To the reader: each result here is what a machine-learned model estimates the named functional would give, not a calculation or measurement. Some random noise has been added.

For the B_Ge–Ni_Ge pair in zinc-blende Si₀.₅Ge₀.₅ (modeled as an ordered alloy), we find the ML-HSE06 binding energy Eb for neutral defects (> 0 is attractive) to be 0.0 eV.
Method: ML-HSE06; property: trapping energy (energy released when the neutral cluster binds one more neutral interstitial); structure: the defect in elemental silicon-I made by adding chlorine at an interstitial site to a monovacancy with two Al substituted in its first shell; value: about 4.5 eV.
ML-r2SCAN predicts the minimum segregation energy (interface minus semiconductor interior, at the most favourable site) for sulfur substituting for Si at an interface site in the Ta3Sn/silicon(110) stack (remark: an idealized interface) to be -2.5 eV.
[ML-HSE06] The binding energy for neutral pair from neutral constituents (> 0 is attractive) for a vacancy of La next to interstitial Li in hexagonal La2O3 (P-3m1) is 5.6 eV.
According to ML-r2SCAN, the segregation energy per atom (most stable interface position minus a position inside the semiconductor) for a substitutional indium atom at the interface that silicon(111) forms with Mg2La (relaxed from COD 2206344) (remark: an idealized interface) equals -1.7 eV.
